ML estimates for known or invented materials

potassium oxide (K2O) (No. 224) was studied in ML-r²SCAN, where its ⟨ωph⟩ equals 159 cm^-1. Within ML-r2SCAN+rVV10, Ca2P2S6 (No. 14) is found to have an estimated direct gap Eg^dir of 3.6 eV. Hf5P10U4 (No. 12) was studied in ML-r2SCAN+rVV10, where its longitudinal elastic wave velocity (vl) equals 4.6 km s⁻¹. copper(II) iodide (CuI2) (No. 12) was studied in ML-r2SCAN+rVV10, where its F_vib including zero-point energy at 1000 K equals -559 meV/atom. Br6CaNaY (No. 59) was studied in ML-r2SCAN+rVV10 shifted to the HSE06 gap, where its 589 nm birefringence equals 0.03. BaGa2HfO6 (No. 15) was studied in ML-r²SCAN, where its elastic modulus equals 118 GPa. Within ML-r²SCAN, Al14Hf35La3Ni11 (No. 140) is found to have a magnitude of the spin polarisation P at the Fermi energy of 3 %. N24Ni3P6Ti (No. 146) was studied in ML-r2SCAN+U, where its Debye-averaged speed of sound equals 4.8 km s⁻¹.